Values estimated by a neural network for real and hypothetical materials

When the Se–Ga antisite pair in ZnGa2Se3S (P1, triclinic) (charge: 0) is calculated with ML-r²SCAN+rVV10, the energy to exchange two nearby atoms is 4.40 eV.
When Fe and Al on each other's sites in Al3Fe (Pm-3n) (charge: 0) is calculated with ML-r2SCAN, the energy to exchange two nearby atoms is 1.64 eV.
We ran ML-r2SCAN on the Cs–Cu antisite pair in Cs3KCu3SnO6 (P2_1/c, monoclinic) (charge: 0) and found that its energy to exchange two nearby atoms is 2.07 eV.
We ran ML-r2SCAN on O and Zr on each other's sites in Zr2FeO3 (Fmm2) (charge: 0) and found that its energy to exchange two nearby atoms is 6.49 eV.
We ran ML-r2SCAN on Nb and Ni on each other's sites in NiNb3H6 (P6322) (charge: 0) and found that its energy to exchange two nearby atoms is 2.32 eV.
When Pd and V on each other's sites in Ca4VPd (C2/m) (charge: 0) is calculated with ML-r2SCAN, the energy to exchange two nearby atoms is 0.50 eV.
When the Rh–Ta antisite pair in Ta-V-Rh compound Ta4V2Rh3 (I4/mcm, tetragonal) (charge: 0) is calculated with ML-r2SCAN, the energy to exchange two nearby atoms is 0.94 eV.
We ran ML-r²SCAN+rVV10 on the Se–Pb antisite pair in strontium lead selenide (Sr4PbSe5) (I4/m, tetragonal) (charge: 0) and found that its energy to exchange two nearby atoms is 5.19 eV.